ML-r2SCAN on a learned potential's paths gives Ti migration by the vacancy mechanism in Ba2Sr4Ti3Te2O18 [C2/c] (charge: 3, path: the easiest) a migration barrier of 2.8 eV. ML-r2SCAN+rVV10 with HSE06 band edges predicts that CuPd (110) on top of cadmium fluoride (110) has a Schottky barrier Φn of 1.1 eV. ML-r²SCAN gives a (001) slab of Zn3(PO4)2 (zinc orthophosphate) [C2/c, No. 15] (from the bulk band edges) an ionization potential (IP) of 8.2 eV. ML-r2SCAN with HSE06 band edges predicts that niobium-tin on aluminum antimonide (001) (remark: this method failed a lab check) has a Schottky barrier Φn of 1.0 eV. ML-HSE06 predicts that NaSn2(AsO4)3 [R-3c, No. 167] has an optical dielectric constant of 2.9. ML-r2SCAN+rVV10 gives C2/m CuAl(001) on I4/mcm CsN3(110) (remark: this method failed a lab check) a work of separation per unit area of 0.4 J/m^2. ML-r2SCAN+rVV10 predicts that titanium nitride (001) on top of tetragonal zirconia-structured hafnium oxide (001) (remark: this method failed a lab check) has an interface separation energy of 1.1 J/m^2. ML-r²SCAN gives a neutral Ta-site vacancy (VTa) in Ta5Si3 (pentatantalum trisilicide) [I4/mcm, No. 140] (Ta-rich) a formation energy of 2.6 eV. ML-r²SCAN predicts that Na4LiTaO6 [C2/m, No. 12] has an electron band mass of 3 m_e. ML-r2SCAN+D3 predicts that a-Ge15Si20Sb23S42 (remark: a learned potential made the glass) has a per-atom formation energy of -0.3 eV/atom. ML-r²SCAN predicts that BaZrV2O8 [P-3m1, No. 164] has an electron band mass of 1.3 m_e. ML-r²SCAN gives Au and Ag on each other's sites in Ag2Au4Ga [Cmmm, No. 65] (charge: 0) an antisite pair formation energy (nearby sites) of 0.1 eV. ML-r2SCAN+rVV10 predicts that the (210) surface of Mg32OTe31 [P-43m] has an ionization potential (IP) of 5.3 eV. ML-r²SCAN gives a (110) slab of Nb2W3 [I4/mmm, No. 139] an E_vac − EF of 4.6 eV. an ML model of a dielectric-dependent hybrid with spin–orbit coupling predicts that the bismuth scandate/Ba0.5Pb0.5Sn0.5Ti0.5O3 heterojunction on a (001) BaTiO3 substrate (remark: this method failed a lab check) has a valence band lineup (first layer measured from the second layer) of 0.5 eV. ML-r²SCAN predicts that CaLaMg2 [Fm-3m, No. 225] has an enthalpy of formation of -0.1 eV/atom.